# Surrogate-model predictions for possibly hypothetical materials

CuFeHfSe4 (P42nm) was studied in ML-DFT (r2SCAN), where its CBM effective mass equals 2.4 m_e.
Within ML-DFT (r2SCAN), monoclinic CaTi2O5 (C2) is found to have a CBM effective mass of 1.2 m_e.
monoclinic K3USn2S6 (C2/m) was studied in ML-r²SCAN+rVV10, where its CBM effective mass equals 12 m_e.
Within ML-DFT (r2SCAN), orthorhombic In31Ga3Ni3Se35 (Pbam) is found to have a CBM effective mass of 0.25 m_e.
Within ML-DFT (r2SCAN), monoclinic Li4AlSbO6 (C2) is found to have a CBM effective mass of 0.6 m_e.
Within ML-r²SCAN+rVV10, Sr5GeSb2 (Pnma) is found to have a CBM effective mass of 0.6 m_e.
Within ML-r²SCAN+U, Cu3(BO3)2 (P-1) is found to have a CBM effective mass of 12 m_e.
monoclinic Ac2AlVO6 (C2/m) was studied in ML-r²SCAN+U, where its CBM effective mass equals 3 m_e.
triclinic C4H12Cl3N4O2Rh (P-1) was studied in ML-r²SCAN+rVV10, where its CBM effective mass equals 7 m_e.
tetragonal Rb2CaBr2F2 (I4/mmm) was studied in ML-r²SCAN+rVV10, where its CBM effective mass equals 0.4 m_e.
orthorhombic V7PO16F8 (Cmcm) was studied in ML-DFT (r2SCAN), where its CBM effective mass equals 2.6 m_e.
Within ML-r²SCAN+rVV10, orthorhombic ZnBe2S3 (Fdd2) is found to have a CBM effective mass of 0.4 m_e.
Within ML-DFT (r2SCAN), Sr2YbSbO6 (Fm-3m) is found to have a CBM effective mass of 17 m_e.
C16H24Br2F4O2S2 (P-1) was studied in ML-r²SCAN+rVV10, where its CBM effective mass equals 5 m_e.
trigonal AmPaTiO6 (P-31c) was studied in ML-DFT (r2SCAN), where its CBM effective mass equals 12 m_e.
monoclinic BaLaInSe4 (P2_1) was studied in ML-r²SCAN+rVV10, where its CBM effective mass equals 0.6 m_e.